| compound | symmetry | case | functional | ionisation energy [eV] |
|---|---|---|---|---|
| monoclinic TlZnNaSe3 (10-1) surface | P2_1/c, #14 | - | ML-r²SCAN+rVV10 | 5.37 |
| orthorhombic Al3In3GeS8 (110) surface | P222, #16 | - | ML-r²SCAN+rVV10 | 5.10 |
| orthorhombic MgHg2Se2S (100) surface | Cmc2_1, #36 | - | ML-r2SCAN meta-GGA | 6.06 |
| hexagonal V3GaO9 (10-10) surface | P6_3/m, #176 | - | ML-r2SCAN meta-GGA | 8.77 |
| LiBSe2 | I4/mcm | (110) surface | ML-r2SCAN meta-GGA | 4.87 |
| triclinic C15H7NO3S (10-1) surface | P-1, #2 | - | ML-r²SCAN+U | 5.54 |
| orthorhombic Cr2MgCaBa2O10 (103) surface | Fddd, #70 | - | ML-r2SCAN meta-GGA | 6.08 |
| orthorhombic NbTi3KO9 (120) surface | Pmn2_1, #31 | - | ML-r2SCAN meta-GGA | 6.75 |